ML-r2SCAN meta-GGA gives trigonal SrLi2GeO4 (P3121) an electron effective mass of 0.47 m₀.
ML-r2SCAN meta-GGA gives a ScGa3/AlGaN2(10-10) Schottky junction an interface energy E_int of 0.59 J/m².
ML-r2SCAN meta-GGA predicts that monoclinic hafnium gold arsenide (Hf8AuAs2) (C2/m) has a plasma frequency of 2.41 eV.
ML-r2SCAN meta-GGA gives monoclinic Sb7O5F11 (C2) an electron effective mass of 2.33 m₀.
ML-HSE06 hybrid DFT gives monoclinic Bi13Np2Cs6Te2Br4 (C2/m) a predicted band gap E_g of 0.26 eV.
ML-r2SCAN meta-GGA gives monoclinic Sc-Co-Pt compound Sc2Co2Pt (C2/c) an incompressibility of 127 GPa.
ML-r2SCAN meta-GGA predicts that orthorhombic Y-Sc compound YSc (Cmcm) has an electron-phonon resistivity at 300 K of 73 μΩ-cm.
ML-r2SCAN+U gives orthorhombic zirconium niobium vanadium oxide (ZrNb2V2O6) (Cmcm) a rigidity modulus of 110 GPa.
ML-r2SCAN+U predicts that a (1 3 1) slab of orthorhombic NiFe2O3F2 (Cccm) (from the bulk band edges) has a valence band maximum below the vacuum level of 7.05 eV.
ML-r2SCAN meta-GGA predicts that tetragonal Pd-Zn-Mg compound Pd3ZnMg2 (P4/mmm) has an incompressibility of 125 GPa.
ML-r2SCAN+rVV10 with HSE06 band edges predicts that Fddd TiGe2(111) on F-43m BAs(100) (remark: this method failed a lab check) has an n-type SBH of 1.40 eV.
ML-r2SCAN meta-GGA predicts that 72.6SiO2·21.7Ta2O5·5.7Al2O3 glass (remark: a learned potential made the glass) has a static relative permittivity of 6.95.
ML-r2SCAN meta-GGA predicts that a HfC/InP(100) Schottky junction has an interface energy E_int of 0.62 J/m².
ML-r2SCAN meta-GGA gives rhombohedral vanadium magnesium iron oxide (V3MgFe2O8) (R-3m) a predicted band gap E_g of 0.04 eV.
ML-r2SCAN meta-GGA gives TiVMoB6 (P6mm) a rigidity modulus of 235 GPa.
an ML model of a dielectric-dependent hybrid + spin-orbit coupling gives the LaxBi1−xInO3 (x = 0.5)/NaSbO3 heterojunction on PrScO3(001) (remark: this method failed a lab check) a conduction band step from La0.5Bi0.5InO3 to NaSbO3 of -2.48 eV.
ML-r2SCAN+rVV10 with HSE06 band edges predicts that the As2Se3(010) [P21/c]/LuNiSb(100) [F-43m] interface has a valence band step from LuNiSb to As2Se3 of -1.05 eV.
ML-r2SCAN meta-GGA gives monoclinic CuRbKCsF6 (P21) a low-frequency dielectric constant of 6.8.
ML-r2SCAN+rVV10 gives the Pd(100)–1L-InSe interface a W_ad (unrelaxed) of 1.38 J/m².
ML-r2SCAN+rVV10 predicts that amorphous K61Ge22Al17 oxynitride with 28% N (remark: a learned potential made the glass) has an E of 43.3 GPa.
ML-r2SCAN meta-GGA gives a (10-10) slab of hexagonal iron indium oxide (FeInO2) (P63/mmc) a surface energy σ of 0.68 J/m².
ML-r2SCAN meta-GGA gives the (31-42) surface of Fe3GePt (R3) a work function Φ of 4.55 eV.
an ML model of the study of adsorption in HSE06+D4 (starting from r2SCAN's structures) predicts that a (1 1 0) slab of tetragonal Ca-Ag-Sn compound Ca2AgSn (P4/mmm) has a HSE06+D4 adsorption energy of hydrogen of -0.51 eV.
ML-r2SCAN meta-GGA gives Ti7Ge25Se26S42 glass (remark: a learned potential made the glass) a static relative permittivity of 7.44.